Estimates, from a fitted model

ML-estimated bandgap [eV]:
In0.8Cr0.2S: 1.04
ZnFeSb3O10: 2.61
Ga₀.₉₅In₀.₀₅N: 3.06
B₂S: 2.69
ZnLaO₃: 3.47
Mo2S0.3Se0.7Br2: 1.45
TlBS1.8Se1.2: 1.95
Be₃Er₂P₄S₁₆: 3.02
Si₁.₉Ge₀.₁N₂O: 6.10
Al₀.₈Ga₀.₂As₀.₅₅₆Sb₀.₄₄₄: 1.53
K₀.₉Na₀.₁Fe₂BiO₅: 1.88
Al₃NaSe₅: 3.52
Mo₃Rb₂I₄O₂₀: 2.99
Cd0.2Co1.8GeO4: 3.13
CuInSr₂O₄: 2.44
Ta₂Rb₃PO₁₁: 4.13
Tl2Cu1.99Ti0.01SnS4: 1.44
Ca₄P₂S: 1.92
TeBr₂: 1.91
Sm(InS2)3: 1.11
HfGeTe₃.₄S₀.₆ (space group Cmc2₁, #36): 0.68
KAl0.16Te1.84O6: 1.87
WCsLiO₄: 5.15
Sr₂MgLa₂O₆: 5.18